ML estimates for possibly hypothetical materials (not first-principles results)

We ran ML-r²SCAN with HSE06 band edges on Si(110) contacted by LaIr5 (remark: this method failed a lab check) and found that its electron barrier is 0.6 eV.

We ran ML-DFT-r2SCAN on Sr solute in hcp Co at 700 K and found that its free energy of segregation to grain boundaries is -1.9 eV.

We ran ML-r²SCAN with HSE06 band edges on AuSn on β-Ga2O3(001) (remark: this method failed a lab check) and found that its electron barrier is 0.9 eV.

We ran ML-r²SCAN with HSE06 band edges on a holmium dopant on a silver site in monoclinic Ag2MgSiSe3S (space group Cm) (remark: further charges may be stable; 4f levels left out) and found that its transition level above valence band (+1/0) is 1.5 eV.

We ran ML-DFT-r2SCAN on Bi solute in hcp Co at 650 K and found that its free energy of segregation to grain boundaries is -1.0 eV.

When Zn3Hf on top of amorphous SiO2 is calculated with ML-DFT-r2SCAN (remark: a learned potential made the glass; this method failed a lab check), the effective work function is 3.9 eV.

When tetragonal Be2GeSnN4 (space group I-4) is calculated with ML-GW (G0W0@r²SCAN), the predicted band gap is 3.8 eV.

We ran ML-r²SCAN and r²SCAN+rVV10 on cubic Y8CoNi8Bi7 (space group F-43m) and found that its static dielectric constant is 24.

We ran ML-DFT-r2SCAN on Ca3Cu2Ag8 (space group P2/m) and found that its plasma frequency is 5.1 eV.

We ran ML-r²SCAN+rVV10 on monoclinic AgFe2GaTe4 (space group Pm) (remark: without LO-TO splitting) and found that its highest zone-center phonon is 242 cm-1.

When YTc on top of amorphous Al2O3 is calculated with ML-DFT-r2SCAN (remark: a learned potential made the glass), the unrelaxed work of separation is 3.0 J/m².

We ran ML-DFT-r2SCAN on a (1 1 1)-oriented surface of orthorhombic MnFe3Si6 (space group Pbcn) and found that its work function is 4.6 eV.

When a neutral O vacancy in Pb4Ru4O13 (space group Pmma) (O-rich) is calculated with ML-DFT-r2SCAN, the formation energy is 1.3 eV.

We ran ML-DFT-r2SCAN on ZnO(10-10) contacted by HfSn and found that its interface energy is -2.5 J/m².

When F on O's site in BaGeTeO6 (space group P-6c2) is calculated with ML-DD-RSH-CAM (remark: further charges may be stable), the transition level above valence band (0/-1) is 5.6 eV.

We ran ML-r²SCAN+rVV10 with HSE06 band edges on R-3m RbHoSe2(10-14) on a Pm-3m SrMnO3(100) substrate (remark: 4f levels left out) and found that its valence offset (film less substrate) is 1.5 eV.

When amorphous Al2Sr2O5 on top of GaN is calculated with ML-r²SCAN with hybrid band edges (remark: a learned potential made the glass; this method failed a lab check), the electron barrier is 2.0 eV.

We ran ML-DFT-HSE06 on rhombohedral InGeS3 (space group R-3) and found that its electronic permittivity is 6.4.

We ran ML-DFT-r2SCAN on orthorhombic AgNpZrS4 (space group Imma) and found that its predicted band gap is 0.1 eV.

We ran ML-r²SCAN+rVV10 with HSE06 band edges on an indium-site vacancy (V(In)) in orthorhombic CdInPS (space group Pmm2) (in the growth limit that most favours this defect) (remark: further charges may be stable) and found that its formation energy with Fermi level in mid gap is 2.7 eV.

We ran ML-DFT-r2SCAN on CdRh on top of amorphous Al2O3 (remark: a learned potential made the glass) and found that its unrelaxed work of separation is 0.7 J/m².

When Pnma LaGaO3(100) on an I4/mmm Sr2TiO4(110) substrate is calculated with ML-r²SCAN+rVV10 with HSE06 band edges, the valence offset (film less substrate) is -0.4 eV.

We ran ML-DFT-r2SCAN on orthorhombic Au4GaAl2 (space group Pbam) and found that its predicted band gap is 0.0 eV.

When a (0 0 1)-oriented surface of tetragonal LiMgP (space group P4/nmm) is calculated with ML-DFT-r2SCAN, the ionization potential is 3.7 eV.